Rough figures, taken from calculations and perturbed at random

When Sr on Hf's site next to Zr on Hf's site in monoclinic HfO2 (P21/c) is calculated with approximate DFT-HSE06, the complex binding energy (> 0 is attractive) for (Sr_Hf–Zr_Hf)^- from Sr_Hf^- + Zr_Hf^0 is -0.15 eV.